Approximate values from a learned model (not simulated directly)

crystal, symmetry, functional, G [GPa]
YRh₃Ga₂, P6/mmm, ML-r²SCAN, 78
YMgGaS4, Imma, ML-r²SCAN, 34.7